Estimated by a model fitted to DFT

[ML-predicted r2SCAN+rVV10] film of ErSb(100) on Cs2HgO2(101) (remark: this method failed a lab check: work of separation): work of separation = 0.44 J/m²
[ML-predicted r2SCAN+rVV10] film of AlTi4N3(0001) on Rb2S3(010) (remark: this method failed a lab check: work of separation): work of separation = 3.48 J/m²
[ML-predicted r2SCAN+rVV10] film of KLaO2(10-14) on rhombohedral GeTe(11-20): work of separation = 0.48 J/m²
[ML-predicted r2SCAN+rVV10] film of cubic La(111) on Th(111): work of separation = 1.94 J/m²
[ML-predicted r2SCAN+rVV10] film of SrZn2P2(0001) on LiF(100): work of separation = 0.38 J/m²
[ML-predicted r2SCAN+rVV10] film of PdAs2(111) on La2O2Te(102) (remark: this method failed a lab check: work of separation): work of separation = 0.94 J/m²
[ML-predicted r2SCAN+rVV10] film of BaS(100) on SrIn2O4(001): work of separation = 0.88 J/m²
[ML-predicted r2SCAN+rVV10] film of Pt(111) on orthorhombic perovskite-type LaGaO3(100) (remark: this method failed a lab check: a work of adhesion's change between two substrates): work of separation = 1.44 J/m²
[ML-predicted r2SCAN+rVV10] Fd-3m LaPt2(111) on R-3m PdCoO2(0001): work of separation = 4.82 J/m²
[ML-predicted r2SCAN+rVV10] Fm-3m Co2FeSi(100) on Fm-3m TiN(100): work of separation = 2.99 J/m²
[ML-predicted r2SCAN+rVV10] film of Tm(10-11) on Cu3Al(021): work of separation = 3.05 J/m²
[ML-predicted r2SCAN+rVV10] film of TiSi2(010) [Fddd] on As2Te3(001) (remark: this method failed a lab check: work of separation): work of separation = 1.13 J/m²
[ML-predicted r2SCAN+rVV10] film of Mg3Sb2(0001) on InSb(111)A: work of separation = 0.89 J/m²
[ML-predicted r2SCAN+rVV10] film of InAs(110) on TiPtGe(110): work of separation = 2.36 J/m²
[ML-predicted r2SCAN+rVV10] film of LaMg(100) on LuMg(110): work of separation = 1.59 J/m²
[ML-predicted r2SCAN+rVV10] film of V3B2(110) on LaMg2(111): work of separation = 3.17 J/m²